* Cu$_{3}$Au (111)/CuAl2-type Ni$_{2}$B (112) stack: ML-r2SCAN+rVV10 (remark: this method failed a lab check) work of separation 3.35 J/m²
* GaAsSb (Sb fraction 0.4375)/In$_{0.875}$Ga$_{0.125}$As$_{0.5}$P$_{0.5}$ heterojunction grown on InP(110): ML-HSE06 + spin-orbit coupling (remark: this method failed a lab check) hole barrier from the first layer into the second 0.50 eV